We used a machine-learned model to estimate what the named method would give for every value below; these are not calculations or measurements. Some random noise has been added.

Q: What is the surrogate HSE06 incremental binding energy (separate cluster and interstitial minus the combined complex, all neutral) for an extra W atom between lattice sites held at a dopant-vacancy complex of composition As4V in Si? A: 1.5 eV.
The surrogate HSE06 functional places the trap binding energy (last interstitial only, all species neutral, positive if trapped) for Ge (Fd-3m) containing interstitial B attached to a complex of one vacancy and one B on adjoining lattice sites at 5.7 eV.
The surrogate r2SCAN result for the segregation energy of the N-on-Si substitution at the plane of contact between PdSi (MnP type) and Si(110) (remark: an idealized interface) is about -2.1 eV.
Applied to one Co atom in an interstitial position at the Si(001) face beneath a layer of HfB2 (AlB2 type) (remark: an idealized interface), surrogate r2SCAN gives the dopant segregation energy (best interface site relative to the semiconductor interior, negative if the interface is preferred) as about -2.8 eV.
In surrogate r2SCAN, the segregation energy per dopant atom associated with the B_i defect located at the Si(001)/ZrGe boundary (remark: an idealized interface) is -4.87 eV.
Applied to one Al atom in place of a host Te atom directly beside a vacancy on the Te sublattice in monolayer MoTe2, surrogate HSE06 gives the pair dissociation energy (energy needed to split the neutral pair into isolated neutral defects) as 0.2 eV.
Surrogate HSE06 | a dopant-vacancy complex of composition Al2ZnV in Ge | total binding energy (neutral cluster relative to all its separate neutral parts, positive if bound) | 1.73 eV
Next is TaN(10-10) (tungsten carbide structure) covered first with an amount of F equivalent to 0.83 ML and then with Cr(110) (remark: this method has passed no lab check, and failed one on pairs that react), where surrogate r2SCAN+rVV10 puts the relaxed separation energy per unit area at about 0.5 J/m2.
The value we adopt for the surrogate r2SCAN segregation energy of interstitial Ag at the interface of SiGe(110) with an overlayer of Zr5Ge3 (remark: an idealized interface) is -2.1 eV.
Entry for one Br atom in place of a host O atom directly beside an empty Al lattice site in Al2O3 (R-3c): surrogate HSE06 binding energy (neutral pair relative to its separate neutral parts, positive if bound) = about 8.92 eV.
Surrogate r2SCAN puts the work of separation (relaxed, with the impurity staying on whichever surface gives the lower energy) for Pt(001) deposited over an amount of N equivalent to 1/2 ML on LiTaO3(10-10) (lithium niobate structure) (remark: not checked against measurements) at about 0.2 J/m².
The table lists the surrogate r2SCAN interfacial segregation energy (energy at the preferred interface site, taking the semiconductor interior as zero) for the Hf interstitial placed at the AuAl2-on-Si(001) interface (remark: an idealized interface) as -2.21 eV.
For a complex of C occupying one O site and Se occupying one O site at nearest-neighbour separation in wurtzite BeO (remark: all defects neutral), surrogate HSE06 gives the binding energy as about 2.5 eV.
With exchange and correlation described by surrogate HSE06, the pair binding energy for In0.5Ga0.5As, with In and Ga in alternate (001) planes (the real alloy is mostly random) with interstitial Hf sitting right next to an interstitial S atom (remark: all defects neutral) is 1.4 eV.
System: Al at a site normally held by In paired with Pt substituting for In at nearest-neighbour distance in bixbyite In2O3; functional: surrogate HSE06; defect binding energy (pair and separate parts all uncharged, positive means bound): -0.19 eV.
